Machine-learning estimates, not calculations

{"formula": "MgO", "sg": "Fm-3m", "case": "Al on Mg's site next to interstitial Mg", "xc": "estimated HSE", "binding energy (positive if they attract) (Al_Mg(+1) + Mg_i(0) → Al_Mg–Mg_i(+1)) [eV]": 0.6}
{"formula": "4H-carborundum", "sg": "P63mc", "case": "cobalt at an interstitial site neighboring a zinc-for-carbon substitution", "xc": "ML-predicted HSE", "binding energy (positive if they attract) (Fermi level at mid-gap) [eV]": 1.91}
{"formula": "c-indium sesquioxide", "case": "lithium-for-indium substitution neighboring a calcium-for-indium substitution", "xc": "surrogate HSE", "binding energy (positive if they attract) (Ca_In(-1) + Li_In(0) → Ca_In–Li_In(-1)) [eV]": 0.73}
{"formula": "tungstenite (tungsten disulphide)", "sg": "P63/mmc", "case": "sodium at an interstitial site neighboring a chlorine-for-sulfur substitution", "xc": "ML-HSE", "binding energy (positive if they attract) (Fermi level at the conduction band's bottom) [eV]": 0.05}
{"formula": "zinc-blende SiGe", "sg": "F-43m", "case": "B on Si's site next to Lu on Si's site, an ordered alloy", "xc": "ML-HSE", "binding energy (positive if they attract) (Fermi level at mid-gap) [eV]": -0.03}
{"formula": "wurtzite aluminium nitride", "sg": "P63mc", "case": "tin-for-aluminum substitution neighboring a germanium-for-aluminum substitution", "xc": "ML-predicted HSE", "binding energy (positive if they attract) (Ge_Al(-1) + Sn_Al(-1) → Ge_Al–Sn_Al(-2)) [eV]": 0.37}
{"formula": "wurtzite ZnO", "sg": "P63mc", "case": "Ga on Zn's site next to Sc on Zn's site", "xc": "surrogate HSE", "binding energy (positive if they attract) (between neutral defects) [eV]": -0.46}
{"formula": "cubic boron monoarsenide", "case": "phosphorus-for-arsenic substitution neighboring an indium-for-boron substitution", "xc": "ML-HSE", "binding energy (positive if they attract) (between neutral defects) [eV]": 0.28}